According to ML-r2SCAN+rVV10, SrLaRhGa (space group R3m) has a reflectance (650 nm) of 52 %.
At the ML-r2SCAN level, IrNiZnGa (space group Cm) shows a reflectance (650 nm) of 57 %.
At the ML-r2SCAN level, Mn2In7Co17Ge11 (space group P-6m2) shows a reflectance (650 nm) of 51 %.
At the ML-r2SCAN+rVV10 level, ZrNiSb2Mo (space group Pnma) shows a reflectance (650 nm) of 52 %.
According to ML-r2SCAN, Ti$_{3}$TaPd (space group C2/m) has a reflectance (650 nm) of 61 %.
At the ML-r2SCAN level, Li$_{2}$NdAgBi (space group P4/nmm) shows a reflectance (650 nm) of 43 %.
At the ML-r2SCAN level, Cu5Al3 (space group P-1) shows a reflectance (650 nm) of 58 %.
At the ML-r2SCAN level, Sr$_{2}$AlPd$_{4}$P$_{3}$ (space group P-4m2) shows a reflectance (650 nm) of 60 %.